Surrogate-model predictions

formula & case & theory & migration barrier [eV] \\
\hline
SnO2 & interstitial Pt, q = 0, rutile & ML-HSE06 & 0.88 \\